# Predictions of a model fitted to DFT (not calculations)

| Compound | Symmetry | Case | Functional | Remark | Result |
|---|---|---|---|---|---|
| Ga2BiSb | R-3m | (10-14) face | ML-r²SCAN | - | work function φ 4.36 eV |
| a-Zr0.82Al0.18O1.91 | - | - | ML-r2SCAN+rVV10 | a learned potential made the glass | ΔEf -3.59 eV per atom |